Estimated by a model fitted to DFT

{"compound": "C15 MgCu2(111) on top of hexagonal WN(10-10)", "method": "ML-predicted r2SCAN+rVV10", "work per unit area to separate the interface into two free surfaces [J/m²]": 1.9}
{"compound": "hexagonal Hf(10-11) on top of chalcopyrite CuAlTe2(001)", "method": "ML-predicted r2SCAN+rVV10", "remark": "this method failed a lab check: work of separation", "work per unit area to separate the interface into two free surfaces [J/m²]": 2.3}
{"compound": "tetragonal ZrH2(101) on top of C15 YNi2(110)", "method": "ML-predicted r2SCAN+rVV10", "work per unit area to separate the interface into two free surfaces [J/m²]": 2.7}
{"compound": "hexagonal Ru2B3(10-11) on top of cubic GaSb(100)", "method": "ML-predicted r2SCAN+rVV10", "remark": "this method failed a lab check: work of separation", "work per unit area to separate the interface into two free surfaces [J/m²]": 2.1}
{"compound": "P-3m1 Ti2O(0001) on Fddd RuGa2(111)", "method": "ML-predicted r2SCAN+rVV10", "remark": "this method failed a lab check: work of separation", "work per unit area to separate the interface into two free surfaces [J/m²]": 3.5}
{"compound": "TaN(10-10) (P-6m2) on top of cubic CaS(100)", "method": "ML-predicted r2SCAN+rVV10", "remark": "this method failed a lab check: work of separation", "work per unit area to separate the interface into two free surfaces [J/m²]": 0.5}
{"compound": "rock salt-type CaO(110)/Sn(100) interface", "method": "ML-predicted r2SCAN+rVV10", "remark": "this method failed a lab check: a work of adhesion's change between two substrates", "reversible work per unit area to separate the interface into two free surfaces [J/m²]": 1.1}
{"compound": "FeB-type TiB(101)/Al(111) interface", "method": "ML-predicted r2SCAN+rVV10", "remark": "this method has passed no lab check, and failed one on pairs that react", "reversible work per unit area to separate the interface into two free surfaces [J/m²]": 3}
{"compound": "fcc Ag(110) on top of cubic TiNiSn(110)", "method": "ML-predicted r2SCAN+rVV10", "remark": "this method failed a lab check: work of separation", "work per unit area to separate the interface into two free surfaces [J/m²]": 2.6}
{"compound": "hexagonal MoN(10-10) on top of tetragonal Mn2Au(110)", "method": "ML-predicted r2SCAN+rVV10", "work per unit area to separate the interface into two free surfaces [J/m²]": 2.8}
{"compound": "bcc Nb(110) on top of tetragonal Nb5Te4(100)", "method": "ML-predicted r2SCAN+rVV10", "work per unit area to separate the interface into two free surfaces [J/m²]": 1.4}
{"compound": "I41/amd MoB(001) on Fm-3m TiN(100)", "method": "ML-predicted r2SCAN+rVV10", "work per unit area to separate the interface into two free surfaces [J/m²]": 3.5}